Values estimated by a neural network for known or invented materials (not first-principles results)

Tl(0001)/LiYF4(101) (scheelite structure) was studied in ML-r2SCAN+rVV10 with HSE06 band edges, where its electron barrier equals 3.47 eV.
Ge7IrPtAu (space group I4/m, #87) was studied in ML-r2SCAN, where its shear modulus equals 39.4 GPa.
Within ML-r2SCAN, Sc16Ga11Co6Cu5 (space group P-3m1, #164) is found to have a formation energy of -0.49 eV/atom.
a (10-10)-oriented Ca15Ni7AgGe surface (space group R-3m, #166) was studied in ML-RPBE, where its adsorption energy of S by RPBE equals -2.87 eV.
crystalline IrRh on amorphous Al2O3 with 4.5 O/nm² between them was studied in ML-r2SCAN (remark: a learned potential made the glass; this method failed a lab check), where its effective work function equals 5.99 eV.
Within ML-r2SCAN, Cs2K6AuIn11 (space group R-3c, #167) is found to have a bulk modulus of 13.7 GPa.
Within ML-r2SCAN+rVV10, LiCr2TiSe6 (space group P-3m1, #164) is found to have a formation energy of -0.98 eV/atom.
In0.1875Al0.8125N/Mg0.125Cd0.1875Zn0.6875O on AlN(0001) was studied in ML-HSE06 + SOC (remark: this method failed a lab check), where its electron barrier from the first layer into the second equals -0.93 eV.
A magnesium dopant on a copper site in Cu4MoO5 (space group I-4, #82) was studied in ML-HSE06 (remark: further charges may be stable), where its transition level above valence band (+1/0) equals 1.18 eV.
Pd8TcSe15 (space group P1, #1) was studied in ML-HSE06, where its predicted band gap equals 0.00 eV.
Within ML-r2SCAN+rVV10 with HSE06 band edges, P63/mmc Lu(10-11) on C2/c MgGeO3(110), fit 2 (remark: this method failed a lab check) is found to have an electron barrier of 0.29 eV.
Mg24InNi24B7P16 (space group I4/mmm, #139) was studied in ML-PBEsol, where its phonon-limited resistivity at 300 K equals 32.3 μΩ cm.
a (001)-oriented RhSbSe3 surface (space group Pnma, #62) (from the bulk band edges) was studied in ML-HSE06, where its ionization energy equals 5.13 eV.
Within ML-HSE06 + SOC, the InGaAs (50% In)/AlAs0.4375P0.1875Sb0.375 interface, (001) orientation, at the in-plane lattice constant of InP (remark: this method failed a lab check) is found to have a hole barrier from the first layer into the second of 0.11 eV.
Within ML-r2SCAN with HSE06 band edges, Ba vacancy in BaPd2S3 (space group P41212) (in the growth that favours it most) (remark: further charges may be stable) is found to have a formation energy with Fermi level in mid gap of 1.16 eV.
Within ML-r2SCAN+rVV10, a-SiLaMgOx (Si:La:Mg = 65:28:7) (remark: a learned potential made the glass) is found to have a Young's modulus of 73 GPa.